A fitted model's guesses for possibly hypothetical materials.

Calculations on the (1 0 0) spinel CdLu2Se4 surface with ML-r²SCAN yield an ionization potential (IP) of 5.75 eV.

Calculations on the (0 1 1) monoclinic Br4NaP surface [P2/c] with ML-r²SCAN+rVV10 yield an ionization potential (IP) of 6.55 eV.

With ML-HSE, we obtain for As_i in monoclinic AsGdO4 [P21/c] (remark: further charges may be stable) an acceptor level (0/−) above Ev of 4.17 eV.

Calculations on RbP4N7 [Pnma] (at 300 K) with ML-r²SCAN yield a κ_lat without phonon-isotope scattering of 12.2 W/m·K.

Calculations on amorphous germanium-tellurium-selenium (36 at.% Ge, 22 at.% Te and 42 at.% Se) with ML-r²SCAN+D3 (remark: a learned potential made the glass) yield a ΔEf of -0.09 eV/atom.

With an ML model of a learned potential, we obtain for amorphous Si-Ta-O (cation ratio Si:Ta = 72:28) a density (d) of 3.54 g/cm^3.

Calculations on the (0 1 1) orthorhombic Mo4Tb3 surface [Imm2] with ML-RPBE yield a RPBE adsorption energy of H of -0.84 eV.

Calculations on Pnma Sb2S3(101) on R3m GeTe(11-20) with ML-r²SCAN+rVV10 with HSE06 band edges yield a hole barrier from the film into the substrate of -1.38 eV.

With ML-r²SCAN+rVV10, we obtain for monoclinic AuO3RbTi [C2/m] an electron band mass of 1.40 m_e.

Calculations on the (1 0 0) cubic N4NbTi3 surface [Pm-3m] with ML-RPBE yield a RPBE adsorption energy of N of 0.59 eV.

Calculations on orthorhombic Cr2O12TeTiW [Pmm2] with ML-r²SCAN+U+rVV10 (remark: without LO-TO splitting) yield a highest optical phonon frequency at Γ of 907 1/cm.

Calculations on amorphous Hf66Al29Cu5 oxynitride with 42% N with ML-r²SCAN (remark: a learned potential made the glass) yield an εs of 19.7.

Calculations on orthorhombic Al3P5Si5Zn [P212121] (300 K) with ML-r²SCAN yield a κ_lat without phonon-isotope scattering of 20.4 W/m·K.

With ML-r²SCAN, we obtain for amorphous Y24.3Hf13.6O59N3.1 (remark: a learned potential made the glass) an εs of 19.4.

With ML-r²SCAN+rVV10, we obtain for monoclinic Dy4SSc4Se8 [C2/m] (remark: without LO-TO splitting) a highest optical phonon frequency at Γ of 294 1/cm.

With ML-r²SCAN+rVV10, we obtain for the (0 1 1) triclinic C8H8HoNO9 surface [P-1] (remark: 4f levels left out) an ionization potential (IP) of 6.74 eV.

With ML-HSE06 + spin-orbit coupling, we obtain for Ge/GaAs0.75P0.25 on GaAs0.5625P0.4375(001) (remark: this method failed a lab check) a hole barrier from the first layer into the second layer of 0.74 eV.

Calculations on BeIn2SiO6 [P21/c] with ML-r²SCAN (remark: without LO-TO splitting) yield a highest optical phonon frequency at Γ of 889 1/cm.

Calculations on tetragonal CuHf3Pt12 [P4/mmm] with ML-r²SCAN yield a Drude plasma frequency of 3.52 eV.

Calculations on the (3 0 -2) monoclinic Co2Hf2N2Ti7 surface [P21/c] with ML-r²SCAN yield a γ_surf of 2.28 J/m².

With ML-HSE06 + spin-orbit coupling, we obtain for the AlP0.75As0.25–AlP0.25As0.75 heterointerface grown on GaAs(001) (remark: this method failed a lab check) an electron barrier from the first layer into the second layer of 0.23 eV.

With an ML model of a dielectric-dependent hybrid + spin-orbit coupling, we obtain for the CaZrO3–NaSbO3 heterointerface grown on KTaO3(001) (remark: this method failed a lab check) an electron barrier from the first layer into the second layer of -3.58 eV.

Calculations on Ba_Y in orthorhombic AuBaTe3Y [Cmcm] with ML-r²SCAN+rVV10 with HSE06 band edges (remark: further charges may be stable) yield an acceptor level (0/−) above Ev of 0.00 eV.

Calculations on the (001) surface of BaZnBiAs [I4/mmm] with ML-r²SCAN+rVV10 yield a vacuum work function of 3.97 eV.